Surrogate-model predictions

## orthorhombic ZrGe₂(021) on a rhombohedral BiI₃(011̄2) substrate
estimated r2SCAN+rVV10 results
remark: this method failed a lab check: work of separation
work of separation per unit area: 0.5 J m-2

## cubic TmAu(100) on an orthorhombic LiC(011) substrate
estimated r2SCAN+rVV10 results
remark: this method failed a lab check: work of separation
work of separation per unit area: 1.34 J m-2

## γ-Ni(111) on a Co2Si-type Ni₂Ge(100) substrate
estimated r2SCAN+rVV10 results
work of separation per unit area: 3.39 J m-2

## cubic ScSb(100) on a hexagonal AuSn(101̄1) substrate
estimated r2SCAN+rVV10 results
work of separation per unit area: 1.19 J m-2

## hexagonal ZrB₂(0001) on a cubic BeS(110) substrate
estimated r2SCAN+rVV10 results
remark: this method failed a lab check: work of separation
work of separation per unit area: 2.18 J m-2

## cubic LaPt₂(111) on a cubic TmMg(110) substrate
estimated r2SCAN+rVV10 results
work of separation per unit area: 2.68 J m-2

## hexagonal NbB₂(0001) on a delafossite PtCoO₂(0001) substrate
estimated r2SCAN+rVV10 results
work of separation per unit area: 7.03 J m-2

## tetragonal Ta₂B(101) on a tetragonal Hf₂Si(001) substrate
estimated r2SCAN+rVV10 results
work of separation per unit area: 4.26 J m-2

## P4/nmm CaHCl(001) on I4mm BaSrTi2O6(110) [perovskite (100)]
estimated r2SCAN+rVV10 results
work of separation per unit area: 0.69 J m-2

## cubic CdS(100) on a tetragonal AlInP₂(001) [zincblende (100)] substrate
estimated r2SCAN+rVV10 results
work of separation per unit area: 2.15 J m-2

## Fd-3m LiZn(100) on I4/mmm Hf3Te2(001)
estimated r2SCAN+rVV10 results
work of separation per unit area: 0.65 J m-2

## cubic Yb(111) on a tetragonal Ti₅Se₄(100) substrate
estimated r2SCAN+rVV10 results
work of separation per unit area: 1.34 J m-2